Within ML-r2SCAN+U, ZnW4O12 (P4222) is found to have a modulus of rigidity of 94 GPa. Within ML-r2SCAN, Sc2NiGe2 (P4/mbm) is found to have a modulus of rigidity of 71 GPa. SrScHf2As4 (P4/mmm) was studied in ML-r2SCAN, where its modulus of rigidity equals 61 GPa. Within ML-r2SCAN+rVV10, Np7Te8 (Fm-3m) is found to have a modulus of rigidity of 25.6 GPa. Within ML-r2SCAN+rVV10, KNaLiBiO4 (P2/c) is found to have a modulus of rigidity of 39.4 GPa. Within ML-r2SCAN, Zr3Al12Zn4Co8B9 (P-62m) is found to have a modulus of rigidity of 109 GPa. Within ML-r2SCAN, YZn10Ga18Pd2Ru3 (Fmmm) is found to have a modulus of rigidity of 50 GPa. Within ML-r2SCAN+rVV10, Ni3RuSb3 (Cc) is found to have a modulus of rigidity of 59 GPa. La6GeP2S3 (C2/m) was studied in ML-r2SCAN+rVV10, where its modulus of rigidity equals 45.5 GPa. Cr2NiPO10 (Pm) was studied in ML-r2SCAN+U, where its modulus of rigidity equals 25.6 GPa. Within ML-r2SCAN+D4, ScV2 (P-3m1) is found to have a modulus of rigidity of 34.9 GPa. Zr4ScBi2Te4 (R-3) was studied in ML-r2SCAN+rVV10, where its modulus of rigidity equals 38.4 GPa. AgBi5Te8 (F-43m) was studied in ML-r2SCAN+rVV10, where its modulus of rigidity equals 5.5 GPa. Within ML-r2SCAN, La2WO6 (I41/acd) is found to have a modulus of rigidity of 50 GPa. Y2CrGaC (P4/mmm) was studied in ML-r2SCAN, where its modulus of rigidity equals 70 GPa. Sr2Sc2InSbTe2 (P-6m2) was studied in ML-r2SCAN+rVV10, where its modulus of rigidity equals 28.5 GPa. ZrMoGe2InSe (P4/nmm) was studied in ML-r2SCAN, where its modulus of rigidity equals 66 GPa. K2Pt2Au (Immm) was studied in ML-r2SCAN, where its modulus of rigidity equals 26.4 GPa. Ti3Pd4Pt (R-3m) was studied in ML-r2SCAN, where its modulus of rigidity equals 45.0 GPa. Cu3ZnO4 (C222) was studied in ML-r2SCAN, where its modulus of rigidity equals 35.8 GPa. Within ML-r2SCAN+rVV10, CaCdFeCu2Se5S (P1) is found to have a modulus of rigidity of 13.8 GPa. AgIrBr2F4 (P-1) was studied in ML-r2SCAN, where its modulus of rigidity equals 7.5 GPa. Within ML-r2SCAN, AuCl (Pa-3) is found to have a modulus of rigidity of 5.5 GPa. BaSrSeS (R3m) was studied in ML-r2SCAN, where its modulus of rigidity equals 27.6 GPa.